Ti2In5 on Si(001) was studied in ML-r2SCAN, where its energy per unit interface area equals 0.91 J/m^2.
BaO-terminated BaTiO₃(001) (cubic perovskite type) covered by Re(0001) was studied in ML-r²SCAN+rVV10 with HSE06 band edges, where its electron barrier height equals 1.98 eV.
Within ML-r2SCAN, Sc5PtAu2 [Pbam] is found to have an estimated energy gap of 0.00 eV.
Within ML-r²SCAN+rVV10, Cd12Te4H8Pb3CO32 [Cm] is found to have a CBM effective mass of 0.59 m_e.